1. HfNbS3 (No. 12): ML-DFT-r2SCAN ρ(300 K) 128 μΩ·cm